| compound | theory | electron injection barrier [eV] |
|---|---|---|
| Cr(110) on a PbO(001) substrate | ML-r2SCAN+rVV10 with HSE06 band edges | 0.5 |
| Y(0001) on ZrO2(100) (polar orthorhombic hafnia structure) | ML-r2SCAN+rVV10 with HSE06 band edges | 1.0 |
| CuPd(110) on a MgO(001) substrate | ML-r2SCAN+rVV10 with HSE06 band edges | 3.9 |
| Mg(0001) on a ZnAl$_{2}$O$_{4}$(001) substrate | ML-r2SCAN+rVV10 with HSE06 band edges | 1.5 |
| Ta(110) on CaMoO4(001) (scheelite structure) | ML-r2SCAN+rVV10 with HSE06 band edges | 0.6 |
| Ag(001) on a K-terminated KMgF$_{3}$(001) substrate | ML-r2SCAN+rVV10 with HSE06 band edges | 5.3 |
| NiAl(110) on a Si$_{2}$N$_{2}$O(110) substrate | ML-r2SCAN+rVV10 with HSE06 band edges | 4.0 |
| Na(110) on a LaOCl(001) substrate | ML-r2SCAN+rVV10 with HSE06 band edges | 0.5 |
| Ni(001) on a PbF$_{2}$(110) substrate | ML-r2SCAN+rVV10 with HSE06 band edges | 2.4 |
| Ga(010) on a rutile-type GeO$_{2}$(110) substrate | ML-r2SCAN+rVV10 with HSE06 band edges | 0.6 |
| Pd(001) on a V$_{2}$O$_{5}$(001) substrate | ML-r2SCAN+rVV10 with HSE06 band edges | 0.5 |
| Ir(111) on a NaF(110) substrate | ML-r2SCAN+rVV10 with HSE06 band edges | 4.3 |
| Al3Sc(111) on TiO2-ended BaTiO3(001) (cubic perovskite structure) | ML-r2SCAN+rVV10 with HSE06 band edges | -0.1 |
| Mo(110) on WO3(−101) (monoclinic tungsten trioxide structure) | ML-r2SCAN+rVV10 with HSE06 band edges | -0.1 |
| Mo(110) on a LaScO$_{3}$(100) substrate | ML-r2SCAN+rVV10 with HSE06 band edges | 1.7 |
| Sb(0001) on a CaTiO$_{3}$(001) substrate | ML-r2SCAN+rVV10 with HSE06 band edges | 0.9 |
| Pd(001) on a TeO$_{2}$(100) substrate | ML-r2SCAN+rVV10 with HSE06 band edges | 2.1 |
| CoAl(110) on a rutile-type SiO$_{2}$(100) substrate | ML-r2SCAN+rVV10 with HSE06 band edges | 2.8 |
| Cu$_{3}$Au(111) on a 4H-type SiC(10$\bar{1}$0) substrate | ML-r2SCAN+rVV10 with HSE06 band edges | 1.8 |
| Cu$_{3}$Au(111) on a PbWO$_{4}$(101) substrate | ML-r2SCAN+rVV10 with HSE06 band edges | 2.1 |
| Au(001) on a SnO$_{2}$(110) substrate | ML-r2SCAN+rVV10 with HSE06 band edges | 0.0 |
| CuZn(110) on BaSO4(001) (baryte structure) | ML-r2SCAN+rVV10 with HSE06 band edges | 4.2 |
| Nb(110) on YF3(010) (β-YF3 structure) | ML-r2SCAN+rVV10 with HSE06 band edges | 3.3 |
| Au(111) on MgSiN2(100) (β-NaFeO2 structure) | ML-r2SCAN+rVV10 with HSE06 band edges | 3.7 |
| Pd(001) on a ZnF$_{2}$(110) substrate | ML-r2SCAN+rVV10 with HSE06 band edges | 1.8 |
| Ni(111) on YOF(0001) (rhombohedral oxyfluoride structure) | ML-r2SCAN+rVV10 with HSE06 band edges | 3.1 |
| Cr(110) on LaOCl(001) (matlockite structure) | ML-r2SCAN+rVV10 with HSE06 band edges | 1.4 |
| RuAl(110) on a BeO(10$\bar{1}$0) substrate | ML-r2SCAN+rVV10 with HSE06 band edges | 5.3 |
| Ni(001) on a Na$_{2}$O(111) substrate | ML-r2SCAN+rVV10 with HSE06 band edges | 2.5 |
| Pd(001) on a ScPO$_{4}$(100) substrate | ML-r2SCAN+rVV10 with HSE06 band edges | 2.6 |
| Ce(111) on a Sr-terminated SrSnO$_{3}$(010) substrate | ML-r2SCAN+rVV10 with HSE06 band edges | -0.2 |
| CuAu(101) on Ga2O3(11−20) (corundum structure) | ML-r2SCAN+rVV10 with HSE06 band edges | 0.9 |